AuSeO3 (P-1, #2), point defect Cl_{O} | ML-r²SCAN+rVV10 with HSE06 band edges (remark: further charges may be stable) | (0/1-) charge transition level below the CBM: 0.42 eV
Ca3GaN3 (calcium gallium nitride) (P6_3/m, #176), point defect Ca_{Ga} | ML-r²SCAN with HSE06 band edges (remark: further charges may be stable) | (0/1-) charge transition level below the CBM: 0.81 eV
Sr2P2S6 (P2_1/c, #14), point defect Br_{S} | ML-r²SCAN with HSE06 band edges (remark: further charges may be stable) | (0/1-) charge transition level below the CBM: 1.97 eV
YBiS3 (P21/m), S on Bi's site | ML-HSE06 (remark: further charges may be stable) | (0/1-) charge transition level below the CBM: 1.22 eV
Sr4SeS3 (Pm-3m), Se vacancy | ML-HSE06 (remark: further charges may be stable) | (0/1-) charge transition level below the CBM: 0.01 eV
ordered Cd0.5Zn0.5S (Pmc2_1, #26), point defect N_{S} | ML-HSE06 (remark: further charges may be stable) | (0/1-) charge transition level below the CBM: 1.98 eV
Ge(SeO3)2 (P2_1/c, #14), point defect F_{O} | ML-r²SCAN with HSE06 band edges (remark: further charges may be stable) | (0/1-) charge transition level below the CBM: 1.65 eV
Zn2TeSe (P3m1), P on Se's site | ML-r²SCAN+rVV10 with HSE06 band edges (remark: further charges may be stable) | (0/1-) charge transition level below the CBM: 1.39 eV
cubic CsK2Sb, point defect C_{Sb} | ML-HSE06 (remark: further charges may be stable) | (0/1-) charge transition level below the CBM: 0.18 eV
ZnGeP2 (I-42d, #122), point defect Nb_{Zn} | ML-HSE06 (remark: further charges may be stable) | (0/1-) charge transition level below the CBM: 0.30 eV
GaPO4 (Cmcm, #63), point defect P_{i} | ML-HSE06 (remark: further charges may be stable) | (0/1-) charge transition level below the CBM: 1.40 eV
YAl3N4 (yttrium aluminum nitride) (Pmn2_1, #31), point defect C_{N} | ML-HSE06 (remark: further charges may be stable) | (0/1-) charge transition level below the CBM: 2.62 eV
GeAsSe (Pnna, #52), point defect N_{Se} | ML-HSE06 (remark: further charges may be stable) | (0/1-) charge transition level below the CBM: 1.52 eV
YWN3 (yttrium tungsten nitride) (C2/c, #15), point defect H_{i} | ML-HSE06 (remark: further charges may be stable) | (0/1-) charge transition level below the CBM: 0.43 eV
AsSe2 (C2), P on Se's site | ML-HSE06 (remark: further charges may be stable) | (0/1-) charge transition level below the CBM: 1.19 eV
TlLuTe2 (R-3m), interstitial H | ML-HSE06 (remark: further charges may be stable) | (0/1-) charge transition level below the CBM: 0.91 eV
Er2HfS5 (erbium hafnium sulfide) (Pnma, #62), point defect Ni_{Hf} | ML-HSE06 (remark: further charges may be stable; 4f levels left out) | (0/1-) charge transition level below the CBM: 1.55 eV
kesterite Cu2ZnGeTe4, point defect Li_{Zn} | ML-HSE06 (remark: further charges may be stable) | (0/1-) charge transition level below the CBM: 0.51 eV
αII-VO(PO4), point defect Ti_{V} | ML-HSE06 (remark: further charges may be stable) | (0/1-) charge transition level below the CBM: 2.11 eV
ordered CdS0.25Se0.75 (R3m, #160), point defect Li_{Cd} | ML-HSE06 (remark: further charges may be stable) | (0/1-) charge transition level below the CBM: 1.51 eV
Zn3BeSe4 (zinc beryllium selenide) (P-43m, #215), point defect Sn_{Se} | ML-r²SCAN with HSE06 band edges (remark: further charges may be stable) | (0/1-) charge transition level below the CBM: 1.25 eV
Al2Sn(BO3)2F2 (I41/amd), V on Sn's site | ML-HSE06 (remark: further charges may be stable) | (0/1-) charge transition level below the CBM: 0.55 eV
Mg2TaN3 (magnesium tantalum nitride) (C2/m, #12), point defect Ni_{Mg} | ML-r²SCAN with HSE06 band edges (remark: further charges may be stable) | (0/1-) charge transition level below the CBM: 0.24 eV
AsS (Pbcn, #60), point defect P_{S} | ML-r²SCAN+rVV10 with HSE06 band edges (remark: further charges may be stable) | (0/1-) charge transition level below the CBM: 0.96 eV
Al2Te5 (C2/m), Pd on Te's site | ML-r²SCAN+rVV10 with HSE06 band edges (remark: further charges may be stable) | (0/1-) charge transition level below the CBM: 0.76 eV
Cu2MgSiTe3S (Cm, #8), point defect P_{Si} | ML-r²SCAN+rVV10 with HSE06 band edges (remark: further charges may be stable) | (0/1-) charge transition level below the CBM: 0.58 eV
YCuO2 (yttrium copper oxide) (P6_3/mmc, #194), point defect H_{i} | ML-HSE06 (remark: further charges may be stable) | (0/1-) charge transition level below the CBM: 1.84 eV
Cu2Al2Se3S (C2), Mg on Cu's site | ML-HSE06 (remark: further charges may be stable) | (0/1-) charge transition level below the CBM: 0.03 eV
BeSiAsN (I2_12_12_1, #24), point defect v_{N} | ML-r²SCAN with HSE06 band edges (remark: further charges may be stable) | (0/1-) charge transition level below the CBM: 0.01 eV
KCaF3 (Pnma), S on F's site | ML-r²SCAN with HSE06 band edges (remark: further charges may be stable) | (0/1-) charge transition level below the CBM: 4.09 eV
SrPaF7 (strontium protactinium fluoride) (Pa-3, #205), point defect F_{i} | ML-r²SCAN with HSE06 band edges (remark: further charges may be stable) | (0/1-) charge transition level below the CBM: 4.20 eV
KBi3O2(PO4)2 (P1), interstitial K | ML-HSE06 (remark: further charges may be stable) | (0/1-) charge transition level below the CBM: 0.72 eV